crystal; space group; method; refractive index
Ca₂MgPo₂S₂Cl₂O₁₂; P1, No. 1; ML-DFT (r2SCAN); 1.82
Sr2InUS6; P21/c; ML-HSE06, on the structure from r2SCAN, of the electrons alone, at long wavelengths; 2.46
Pb₃Sb₄O₉; R3c, No. 161; ML-hybrid DFT (HSE06); 2.18
RbNa₂Al₂(BO₃)₃; P2/c, No. 13; ML-hybrid DFT (HSE06); 1.514
zinc iron chromium oxide (Zn₂Fe₃CrO₈); P4₃, No. 78; ML-HSE06, on the structure from r2SCAN+U, of the electrons alone, at long wavelengths; 2.17
barium magnesium vanadium oxide (BaMgV₂O₈); C2/m, No. 12; ML-r2SCAN+U and HSE06; 1.78
Be3Tl2Zn3S8; Pmmm; ML-hybrid DFT (HSE06); 2.45
Sr₂Nd₃Ta₃Ag₂O₁₅; P2₁, No. 4; ML-DFT (r2SCAN); 2.11
SrSF; C2/m, No. 12; ML-hybrid DFT (HSE06); 1.80
Pr₅Si₃N₉; Cmce, No. 64; ML-r2SCAN, of the electrons alone, at long wavelengths; 2.58
In₆Ga₂SeS₇; P1, No. 1; ML-hybrid DFT (HSE06); 2.69
Gd2CrIrO8; Cmmm; ML-hybrid DFT (HSE06); 2.55
yttrium protactinium telluride (YPaTe₄); R3̄m, No. 166; ML-hybrid DFT (HSE06); 3.23
α-K₂Te₂; -; ML-hybrid DFT (HSE06); 2.03
Sr₂OI₂; Ibam, No. 72; ML-hybrid DFT (HSE06); 1.91
barium strontium gallium oxide (BaSrGa₄O₈); Imm2, No. 44; ML-DFT (r2SCAN); 1.82
calcium scandium tantalum nitride (CaSc₂Ta₂N₆); I4/mmm, No. 139; ML-DFT (r2SCAN); 3.13
lanthanum iridium oxide (LaIr₂O₆); P3̄1m, No. 162; ML-r2SCANh, of the electrons alone, at long wavelengths; 3.28
Cd₂SiS₄; Pnma, No. 62; ML-r2SCAN and HSE06; 2.31
CaCrF5; P21/c; ML-hybrid DFT (HSE06); 1.466
LaSeS; Pnma; ML-r2SCAN and r2SCAN+rVV10; 3.06
magnesium platinum phosphide (MgPtP₄); P4₁, No. 76; ML-HSEsol, of the electrons alone, at long wavelengths; 3.51
magnesium scandium tantalum oxide (Mg₂ScTaO₆); Cm, No. 8; ML-hybrid DFT (HSE06); 1.91
Ba3FeTaO7; I4mm; ML-hybrid DFT (HSE06); 2.08
Rb2Hg3Te4; Ibam; ML-hybrid DFT (HSE06); 2.62
strontium aluminum lead oxide (Sr₁₁Al₂Pb₆O₂₆); C2, No. 5; ML-hybrid DFT (HSE06); 2.02
CdI2-type MnI₂; -; ML-r2SCAN+U+rVV10 and HSE06; 2.12
Sr₃CaFe₂Sb₂O₁₂; C2/m, No. 12; ML-hybrid DFT (HSE06); 2.05
CdScRhO4; Imma; ML-hybrid DFT (HSE06); 2.20
KNaAsNbO₅; P4/nmm, No. 129; ML-hybrid DFT (HSE06); 1.81
Ba₂Sr₃TiNi₄O₁₄; P1̄, No. 2; ML-hybrid DFT (HSE06); 2.47
strontium tantalum oxide (Sr₆Ta₂O₁₁); P1, No. 1; ML-hybrid DFT (HSE06); 1.86